Estimated by a model fitted to DFT

Within ML-estimated r2SCAN+rVV10, Pnnm CuSe2(101) on Fm-3m HoS(100) is found to have a work of separation W_sep of 1.51 J/m².
CuAu(101) on δ-MoN-type MoN(0001) was studied in ML-estimated r2SCAN+rVV10 (remark: this method has passed no lab check, and failed one on pairs that react), where its work of separation W_sep equals 2.14 J/m².
MgPd(110)/BaZnOS(110) was studied in ML-estimated r2SCAN+rVV10 (remark: this method failed a lab check: work of separation), where its work of separation W_sep equals 1.51 J/m².
Within ML-estimated r2SCAN+rVV10, FeB(110)/Nb(100) is found to have a work of separation W_sep of 4.08 J/m².
Ba2NF(01-12)/ThO2(111) was studied in ML-estimated r2SCAN+rVV10, where its work of separation W_sep equals 0.34 J/m².
Within ML-estimated r2SCAN+rVV10, PdAs2(100)/NdMg2(110) is found to have a work of separation W_sep of 2.53 J/m².
Within ML-estimated r2SCAN+rVV10, P-3m1 La2O3(0001) on I4/mmm Sr4P2O(110) is found to have a work of separation W_sep of 0.55 J/m².
CaAg(001)/SiO2(100) (P4_12_12) was studied in ML-estimated r2SCAN+rVV10 (remark: this method failed a lab check: work of separation), where its work of separation W_sep equals 2.63 J/m².